Estimated by a model fitted to DFT

estimated r2SCAN+rVV10 run on orthorhombic BaAg2(011) with an orthorhombic Ag3Sn(001) overlayer finished: work of separation = 1.29 J/m²
estimated r2SCAN+rVV10 run on trigonal TiS2(0001) with a hexagonal Ti(10-10) overlayer (remark: this method failed a lab check: work of separation) finished: work of separation = 3.28 J/m²
estimated r2SCAN+rVV10 run on orthorhombic TaB(001) with a cubic Rh2P(110) overlayer finished: work of separation = 4 J/m²
estimated r2SCAN+rVV10 run on cubic TaC(100) with a tetragonal MoB(001) overlayer finished: work of separation = 4.16 J/m²
estimated r2SCAN+rVV10 run on tetragonal MnGa(001) with an orthorhombic Ir2Si(010) overlayer finished: work of separation = 4.44 J/m²
estimated r2SCAN+rVV10 run on cubic AuZn(100) with an orthorhombic Y3Ge5(011) overlayer finished: work of separation = 1.95 J/m²
estimated r2SCAN+rVV10 run on trigonal SrZn2As2(10-11) with a rhombohedral GeTe(11-20) overlayer finished: work of separation = 0.49 J/m²
estimated r2SCAN+rVV10 run on cubic ZnTe(100) with a hexagonal NbGe2(0001) overlayer (remark: this method failed a lab check: work of separation) finished: work of separation = 1.21 J/m²